formula	space group	theory	fraction of incident sunlight absorbed by an opaque specimen [%]
Y3MgCo4	Immm	ML-DFT-r2SCAN	43.0